Task: estimate the ML-r2SCAN result for PdTa on amorphous HfO2 (remark: a learned potential made the glass; this method failed a lab check).
Answer: effective work function 4.02 eV

Task: estimate the ML-r2SCAN result for a CuW/a-HfSiO4 gate stack (remark: a learned potential made the glass; this method failed a lab check).
Answer: effective work function 4.18 eV

Task: estimate the ML-r2SCAN result for a crystalline Ta3MoN4/a-HfO2 gate stack (remark: a learned potential made the glass; this method failed a lab check).
Answer: effective work function 4.76 eV

Q: What does ML-r2SCAN give for Ca3Ir on amorphous HfSiO4 (remark: a learned potential made the glass; this method failed a lab check)?
A: The effective work function is 3.69 eV.